Machine-learning estimates, not calculations

ML-estimated r²SCAN+rVV10 run on Fddd TiSi2(010) on Pm-3m VTc(110) finished: work of separation W_sep = 4.26 J m⁻²
ML-estimated r²SCAN+rVV10 run on NbIr3(100)/Ta(110) interface finished: work of separation W_sep = 6.72 J m⁻²